Surrogate-model predictions

## ferroelectric orthorhombic HfO2, Mn-on-Hf substitution as a nearest neighbour of Fe at a site normally held by Hf
ML-estimated HSE06 results
energy lowering upon pairing, Fe_Hf(+1) + Mn_Hf(+2) → Fe_Hf–Mn_Hf(+3): -0.2 eV